Machine-learning estimates, not calculations

Calculations on a β′-NbRu(110)/tetragonal TiAl3(101) junction with ML-estimated r2SCAN+rVV10 yield a work of separation of 4.1 J m-2. With ML-estimated r2SCAN+rVV10, we obtain for an orthorhombic Si2N2O(100)/rhombohedral MgB9N(0001) junction a work of separation of 3.5 J m-2. Calculations on P-62m Yb3Si5(10-11) on Fm-3m CoO(100) with ML-estimated r2SCAN+rVV10 (remark: this method failed a lab check: work of separation) yield a work of separation of 1.1 J m-2. Calculations on a L21 Co2MnGe(100)/cubic ScPd3(100) junction with ML-estimated r2SCAN+rVV10 yield a work of separation of 4.5 J m-2. With ML-estimated r2SCAN+rVV10, we obtain for a fcc Au(111)/orthorhombic ZrGe2(010) junction a work of separation of 2.3 J m-2. With ML-estimated r2SCAN+rVV10, we obtain for an orthorhombic ScGe2(021)/bcc Nb(100) junction a work of separation of 3.8 J m-2. With ML-estimated r2SCAN+rVV10, we obtain for a cubic RhSi(110)/cubic PdCu3(110) junction a work of separation of 3.4 J m-2. Calculations on a cubic MgPd(100)/trigonal BaMg2As2(10-11) junction with ML-estimated r2SCAN+rVV10 (remark: this method failed a lab check: work of separation) yield a work of separation of 1.6 J m-2. Calculations on Pm-3m HfIr3(100) on Cmce BaB2Se6(001) with ML-estimated r2SCAN+rVV10 (remark: this method failed a lab check: work of separation) yield a work of separation of 2.4 J m-2. With ML-estimated r2SCAN+rVV10, we obtain for a tetragonal TaO2(100)/tetragonal Ti5Se4(100) junction a work of separation of 1.3 J m-2. With ML-estimated r2SCAN+rVV10, we obtain for a cubic HfO2(111)/tetragonal La2O2Te(101) junction a work of separation of 0.7 J m-2. With ML-estimated r2SCAN+rVV10, we obtain for an orthorhombic BaAg2(011)/chalcopyrite AgAlTe2(101) junction (remark: this method failed a lab check: work of separation) a work of separation of 0.9 J m-2.